# Output of a DFT surrogate

[ML-HSE06 on a learned potential's paths] Ra2PdZrO6 [P2_1/c], O vacancy (v(O)) diffusion, ion charge: -2, path: the easiest: Em = 1.03 eV
[ML-r²SCAN] Tl2CaZrO6 [R3]: hole mass = 4.0 m_e
[ML-r2SCAN+rVV10 on a learned potential's paths] ordered Ga0.5In0.5Sb [P-4m2], In vacancy (v(In)) diffusion, ion charge: 3, path: the easiest: Em = 1.57 eV
[ML-r2SCAN+rVV10] amorphous 48.1Al2O3-51.9WO3 (mol%) (remark: a learned potential made the glass): Young modulus = 82 GPa
[ML-r2SCAN+rVV10] BaSnO3 (100) [Pm-3m] covered by AlF3 (01-12) [R-3c] (remark: this method failed a lab check): W_sep = 0.83 J m-2
[ML-r²SCAN] FeCo2InN [Fm-3m]: heat of formation = 0.01 eV/atom
[ML-r2SCAN+rVV10] perovskite ScRhO3, (121) facet: ionisation energy = 5.45 eV
[ML-r2SCAN+rVV10] Ag2HgSnSe4 [I-4], Hg–Sn antisite pair, charge: 0: formation energy of a pair of neighbouring anti-site defects = 0.93 eV